Estimates from a network trained on simulations (not calculations):

Calculations on F_Se in tetragonal Y2Hf2O5Se2 (space group I4/mmm) with ML-r2SCAN with HSE06 band edges (remark: further charges may be stable) yield an ε(0/+) − Ev of 2.99 eV. With ML-r2SCAN with HSE06 band edges, we obtain for Sn_In in hexagonal Hf3Al4In2N10 (space group P6_3/mmc) (remark: further charges may be stable) an ε(0/+) − Ev of 1.99 eV.